Ag (P63/mmc), dilute Nb solute | ML-r²SCAN | heat of solution from its element 1.84 eV
Si₀.₈₈Ba₀.₁₂O₀.₉₉₉N₀.₅₈₇ glass | ML-r2SCAN+rVV10 (remark: a learned potential made the glass) | formation energy -2.25 eV/atom
Ni₄RuZn₅ (P4/mmm), (1 1 3) surface | ML-r²SCAN | work function 4.60 eV
Ba₆IrAg₂Ta (P2₁/c) | ML-r²SCAN | estimated band gap 0.00 eV